Rough figures, taken from calculations and perturbed at random

We ran approximate HSE on a Si–vacancy defect pair (Si_Hf–Vac_O) in polar orthorhombic HfO2 (space group Pca21, #29) and found that its binding energy (positive if they attract) (between neutral defects) is 0.78 eV.
We ran approximate HSE on La on Zr's site next to Mg on Zr's site in monoclinic ZrO2 (space group P21/c) (remark: the host may rearrange around La_Zr–Mg_Zr(+1); a lower state of La_Zr–Mg_Zr(+1) may be missing; the host may rearrange around Mg_Zr(+1)) and found that its binding energy (positive if they attract) (La_Zr(0) + Mg_Zr(+1) → La_Zr–Mg_Zr(+1)) is 0.95 eV.
When an In–Ni defect pair (In_Si–Ni_i) in diamond cubic Si is calculated with approximate HSE, the binding energy (positive if they attract) (between neutral defects) is 1.04 eV.